* Si$_{0.625}$Ge$_{0.3125}$Sn$_{0.0625}$/Si heterojunction, (001) orientation, at the in-plane lattice constant of Si$_{0.25}$Ge$_{0.75}$: ML-HSE06 + spin-orbit coupling (remark: this method failed a lab check) CBO (Si relative to Si$_{0.625}$Ge$_{0.3125}$Sn$_{0.0625}$) -0.41 eV
* AlAs/Si$_{0.59375}$Ge$_{0.40625}$ heterojunction, (001) orientation, at the in-plane lattice constant of Si$_{0.5}$Ge$_{0.5}$: ML-HSE06 + spin-orbit coupling (remark: this method failed a lab check) CBO (Si$_{0.59375}$Ge$_{0.40625}$ relative to AlAs) -0.10 eV